These calculated values have been blurred a little, so none is exact

At the approximate HSE06 level, the F_O-La_Hf pair in Hf0.5Zr0.5O2 in hafnia's polar orthorhombic form, with Hf and Zr in alternate (001) planes shows a transition level for +1/0 relative to the VBM of 0.65 eV. At the approximate HSE06 level, C on O's site next to In on Ga's site in beta-Ga2O3 shows a transition level above valence band (0/-1) of 3.85 eV. At the approximate HSE06 level, Hf substituting for Al immediately neighbouring C at a site normally held by Al in alpha-Al2O3 (R-3c) (remark: C_Al–Hf_Al(0) has rearranged away from the named sites; C_Al–Hf_Al(-2) has rearranged away from the named sites) shows a 0/-2 charge-state transition energy above the VBM of 5.92 eV. According to approximate HSE06, the nearest-neighbour configuration of a single La atom replacing Hf and C occupying one O site in monoclinic HfO2 (P21/c) has a -2/-3 level, VBM-referenced of 4.28 eV. At the approximate HSE06 level, Al on C's site next to Al on C's site in diamond (C) shows a ε(-1/-2) referenced to the valence band edge of 4.39 eV. According to approximate HSE06, a complex of an empty O lattice site and a single Hf atom replacing Y at nearest-neighbour separation in cubic Y2O3 has a complex binding energy, Hf_Y(+1) + v_O(0) → Hf_Y–v_O(+1) of 0.24 eV. At the approximate HSE06 level, the C_O-V_O complex in bixbyite In2O3 (remark: C_O–v_O(+6) may not be converged; the host may rearrange around C_O(+4)) shows a binding energy (attraction positive) for C_O(+4) + v_O(+2) → C_O–v_O(+6) of -1.75 eV. According to approximate HSE06, Hf on In's site next to W on In's site in InGaZnO4 (P2/m) (an ordered alloy) (remark: Hf_In–W_In(+4) may not be converged) has a ε(+4/+3) above the valence band maximum of 1.87 eV.